{"compound": "a-GeO1.5N0.33", "method": "ML-HSE06 hybrid DFT", "remark": "a learned potential made the glass", "estimated gap with tail states [eV]": 3.63}
{"compound": "amorphous Y55Ga45 oxide", "method": "ML-HSE06 hybrid DFT", "remark": "a learned potential made the glass", "estimated gap with tail states [eV]": 4.64}
{"compound": "a-Si0.52Ta0.36Al0.12O1.82N0.2", "method": "ML-HSE06 hybrid DFT", "remark": "a learned potential made the glass", "estimated gap with tail states [eV]": 4.08}
{"compound": "a-Se44Te34Ge13Si9", "method": "ML-HSE06 hybrid DFT", "remark": "a learned potential made the glass", "estimated gap without tail states [eV]": 1.81}
{"compound": "a-Se64Ga27Te9", "method": "ML-r2SCAN+D3", "remark": "a learned potential made the glass", "estimated gap without tail states [eV]": 1.31}
{"compound": "a-Si0.52Ta0.36Al0.12O1.85N0.18", "method": "ML-HSE06 hybrid DFT", "remark": "a learned potential made the glass", "estimated gap with tail states [eV]": 4.14}
{"compound": "amorphous Ge26Sb2Te72", "method": "ML-r2SCAN+D3", "remark": "a learned potential made the glass", "estimated gap without tail states [eV]": 0.91}
{"compound": "a-SiO2-Sc2O3-MgO (molar ratio 62.4:27.4:10.2)", "method": "ML-r2SCAN meta-GGA", "remark": "a learned potential made the glass", "estimated gap with tail states [eV]": 4.29}